Surrogate-model predictions

[estimated r2SCAN+rVV10] Bi2Ir2O7(100) grown on BaTiF6(10-10) (remark: this method failed a lab check: work of separation): work of separation = 0.47 J/m²
[estimated r2SCAN+rVV10] WC(10-10) grown on YGe(001): work of separation = 2.73 J/m²
[estimated r2SCAN+rVV10] TbMg(110) grown on SrGa4O7(001) (remark: this method failed a lab check: work of separation): work of separation = 2.54 J/m²
[estimated r2SCAN+rVV10] Na(100) grown on PdCoO2(01-12): work of separation = 1.38 J/m²
[estimated r2SCAN+rVV10] Cu(100) grown on ErSb(100): work of separation = 1.91 J/m²
[estimated r2SCAN+rVV10] Ti2AlC(0001) grown on Tl(0001): work of separation = 2.41 J/m²
[estimated r2SCAN+rVV10] Ti5Al2C3(0001) grown on AlGaN2(010) [wurtzite (10-10)] (remark: this method failed a lab check: work of separation): work of separation = 4.03 J/m²
[estimated r2SCAN+rVV10] Cu3Al(100) grown on BaMg2Bi2(10-11) (remark: this method failed a lab check: work of separation): work of separation = 1.06 J/m²
[estimated r2SCAN+rVV10] Mo(111) grown on TaP(103): work of separation = 3.55 J/m²
[estimated r2SCAN+rVV10] NiGe(101) grown on Ni3Sn4(100): work of separation = 2.9 J/m²
[estimated r2SCAN+rVV10] Fm-3m Li2S(111) on Fm-3m SrF2(111): work of separation = 0.95 J/m²
[estimated r2SCAN+rVV10] Ta(110) bonded to fluorite-type CoSi2(110) (remark: this method has passed no lab check, and failed one on pairs that react): work of separation = 4.44 J/m²
[estimated r2SCAN+rVV10] Fm-3m Pd(111) on I4/mmm Ba2HfS4(001) (remark: this method failed a lab check: work of separation): work of separation = 1.47 J/m²
[estimated r2SCAN+rVV10] TaSi2(10-10) grown on Ir(110): work of separation = 5.73 J/m²
[estimated r2SCAN+rVV10] Zn(0001) bonded to zircon-type YPO4(100) (remark: this method failed a lab check: a work of adhesion's change between two substrates): work of separation = 0.47 J/m²
[estimated r2SCAN+rVV10] Y5Ge3(10-10) grown on TiRe(110): work of separation = 3.73 J/m²